According to ML-HSE06 + spin-orbit coupling, an In<sub>0.5625</sub>Al<sub>0.125</sub>Ga<sub>0.3125</sub>As/In<sub>0.0625</sub>Al<sub>0.9375</sub>As<sub>0.5625</sub>Sb<sub>0.4375</sub> heterostructure, pseudomorphic on InP(001) (remark: this method failed a lab check) has a VBM of In<sub>0.5625</sub>Al<sub>0.125</sub>Ga<sub>0.3125</sub>As relative to In<sub>0.0625</sub>Al<sub>0.9375</sub>As<sub>0.5625</sub>Sb<sub>0.4375</sub> of -0.03 eV.

At the ML-r2SCAN level, Nd2Te4O11 (C2/c) shows a high-frequency dielectric constant of 4.31.

According to ML-r2SCAN, tetragonal SrCdF<sub>4</sub> (I4<sub>1</sub>/a, #88) has an estimated electronic band gap of 5.22 eV.

According to ML-GW (G0W0@HSE06), monoclinic K<sub>2</sub>CeBiTe<sub>4</sub> (P2/m, #10) has an estimated electronic band gap of 2.06 eV.

According to ML-r2SCAN, cubic Ta<sub>2</sub>Pd<sub>2</sub>O<sub>7</sub> (Fd-3m, #227) (temperature: 300) has a r2SCAN-BTE orientationally averaged lattice thermal conductivity at room temperature in the isotopically pure limit of 4.2 W/(m·K).

At the ML-r²SCAN+rVV10 level, the cubic carbon (111)/InGaAs<sub>2</sub> (100) [zincblende (110)] interface (remark: this method failed a lab check) shows a separation work of 3.00 J m-2.

At the ML model of a learned potential level, amorphous Se-Ge (13 at.% Ge, balance Se) shows a density ρ of 4.01 g/cm3.

According to an ML model of a dielectric-dependent hybrid + spin-orbit coupling, KNbO3/LaAl0.25Sc0.75O3 on KNbO3(001) (remark: this method failed a lab check) has a VBM of KNbO<sub>3</sub> relative to LaAl<sub>0.25</sub>Sc<sub>0.75</sub>O<sub>3</sub> of 0.07 eV.

According to ML-r²SCAN+rVV10, from the Fermi surface, trigonal InSn<sub>2</sub>Te<sub>3</sub> (P-3m1, #164) has a direction-averaged plasma frequency of 3.91 eV.

At the ML-r2SCAN level, the (001) face of tetragonal CaSc<sub>2</sub>GaO (P4/mmm, #123) shows a surface energy σ of 1.05 J m-2.

At the ML-r2SCAN level, tetragonal Fe<sub>2</sub>ZrAl (I4/mmm, #139) shows a plasma energy of 3.08 eV.

At the ML-r2SCAN level, a V<sub>Sm</sub><sup>0</sup> center in monoclinic Sm<sub>3</sub>Si<sub>2</sub>O<sub>6</sub>Br<sub>5</sub> (C2/m, #12) (Sm-rich) shows an energy of formation of 13.17 eV.